# Machine-learning estimates for possibly hypothetical materials (not simulated directly)

ML-r²SCAN gives La6AgIn3Te2Se12(0001) surface (P3, trigonal) a surface energy of 0.5 J/m2.